Output of a DFT surrogate for known or invented materials

With ML-HSE06 + SOC, we obtain for the GaAsSb (Sb content 62.5%)–GaAsP (P content 62.5%) heterointerface (substrate: GaP(001)) (remark: this method failed a lab check) a VBO (GaAs0.375Sb0.625 relative to GaAs0.375P0.625) of 1.2 eV.